Estimates, from a fitted model

Columns: ML-estimated bulk modulus B [GPa]; ML-estimated Debye temperature [K]; ML-estimated hardness [HV]; ML-estimated elastic modulus [gigapascals]
Na5ClO6 42.0, 408, 141, 54
O0.04Se0.96Zn 66, 274, 163, 76
SrGeN4O9 36.2, 321, 245, 48.0
La0.97B0.03MnO3.15 132, 440, 907, 166
Ti3Si0.78Ge0.22C2 179, 763, 353, 328
SrMg2SnCS7 36.2, 259, 195, 42.5
silver monohydride (AgH) 55, 233, 116, 52
Ge3Ga 63, 304, 344, 91
EuLa6 (#221) 22.4, 136, 43.9, 32.3
YbTe1.9Se0.1 51, 177, 168, 55
C4S 27.2, 396, 1035, 47.0
Ti0.4Nb1.6Au 182, 272, 463, 173
YMnTe3 (P4mm) 38.3, 194, 183, 50
NaSi0.92Ge0.08 25.2, 321, 226, 30.4
C2ClO2 8.4, 206, 143, 11.9
Y2ScSn5Rh3 104, 280, 458, 126
Zn2Se3 46.5, 243, 203, 60
PdRuMg 149, 312, 398, 148
RbZrCl3 25.9, 215, 181, 35.5
Pb2WS5 26.9, 161, 115, 33.1
Sn5O7 38.4, 303, 451, 73
ordered Rb0.5K1.5RhO3 41.2, 256, 333, 48.0
Zr2N (#141) 165, 417, 1012, 223
Pd0.13Au0.87 177, 178, 156, 92
RuAs3 134, 388, 857, 208
NaGd(TiO3)2 170, 561, 817, 228
Sn3Bi2S6O21 29.8, 268, 319, 47.5
NaLaI4O12 (#9) 36.4, 242, 292, 48.3
CoBr0.6Cl1.4 21.0, 180, 132, 25.9
Tb0.06Ho0.94As 86, 297, 522, 134
KSr2N15 33.6, 308, 196, 40.3